Estimates from a network trained on simulations for real and hypothetical materials.

- CaInVF6 in P312, (11-22) slab: ML-r²SCAN+U predicted surface gap 1.6 eV